# Surrogate-model predictions for materials that may not exist

Q: What does ML-r²SCAN give for the (1 0 1) surface of silver vanadium sulfide (Ag2VS3) (P1)?
A: The surface formation energy is 0.3 J/m^2.

Q: What does ML-r2SCAN with HSE06's shift give for Al-Ta-Sc-O glass (cation ratio Al:Ta:Sc = 64:32:4) (remark: a learned potential made the glass; this method failed a lab check)?
A: The predicted Tauc band gap is 5.0 eV.